Surrogate-model predictions

With estimated HSE, we obtain for the Cu$_{\mathrm{Hf}}$-In$_{\mathrm{Hf}}$ complex in ordered Hf$_{0.5}$Zr$_{0.5}$O$_2$ (Pc) (alloy in an ordered configuration) (remark: shallow levels aren't counted) a charge-state transition level (-2/-3) referenced to the VBM of 1.96 eV.
With ML-HSE, we obtain for Ag on Hf's site next to interstitial Li in HfO2 (Pca21) (remark: shallow levels aren't counted) a charge-state transition level (-2/-4) referenced to the VBM of 5.95 eV.